ML estimates for possibly hypothetical materials

Calculations on Mg4MnSe5 (space group C2/m) with ML-r2SCAN shifted to the HSE06 gap yield an estimated offset of the absorption onset above the band gap of 0.60 eV.
Calculations on Gd₃(SeO₃)₄F (space group P6₃mc) with ML-r2SCAN shifted to the HSE06 gap yield an estimated offset of the absorption onset above the band gap of 0.09 eV.
Calculations on YHS (space group Pnma) with ML-r2SCAN shifted to the HSE06 gap yield an estimated offset of the absorption onset above the band gap of 0.69 eV.
With ML-r2SCAN shifted to the HSE06 gap, we obtain for RbRhF₅ (rubidium rhodium fluoride) (space group Pmn2₁) an estimated offset of the absorption onset above the band gap of 0.02 eV.
With ML-r2SCAN shifted to the HSE06 gap, we obtain for KZnRhF₆ (potassium zinc rhodium fluoride) (space group Imma) an estimated offset of the absorption onset above the band gap of 0.28 eV.
Calculations on Na₂TlPS₄ (space group Pmn2₁) with ML-r2SCAN shifted to the HSE06 gap yield an estimated offset of the absorption onset above the band gap of 0.30 eV.
With ML-r2SCAN+U shifted to the HSE06 gap, we obtain for Rb3CrCu2F16 (space group P63mc) an estimated offset of the absorption onset above the band gap of 0.05 eV.
Calculations on RbKCa₂F₆ (rubidium potassium calcium fluoride) (space group Fm3̄m) with ML-r2SCAN shifted to the HSE06 gap + spin-orbit coupling yield an estimated offset of the absorption onset above the band gap of 0.16 eV.
With ML-r2SCAN+rVV10 shifted to the HSE06 gap, we obtain for Cs₁₂Zn₅Te₃Se₄ (space group P3̄) an estimated offset of the absorption onset above the band gap of 0.28 eV.
Calculations on Tl₂Ge₂O₇ (space group C2/m) with ML-r2SCAN shifted to the HSE06 gap yield an estimated offset of the absorption onset above the band gap of 0.40 eV.
With ML-r2SCAN shifted to the HSE06 gap, we obtain for Na3KRu2O6 (space group C2/m) an estimated offset of the absorption onset above the band gap of 0.05 eV.
Calculations on La₂PuTiO₇ (lanthanum plutonium titanium oxide) (space group Imma) with ML-r2SCAN+U shifted to the HSE06 gap yield an estimated offset of the absorption onset above the band gap of 0.19 eV.